Estimated by a model fitted to DFT

compound; method; interface separation energy [J/m2]
Pm-3m BaMoO3(110) on a P213 RhSi(110) substrate; surrogate r2SCAN+rVV10; 1.41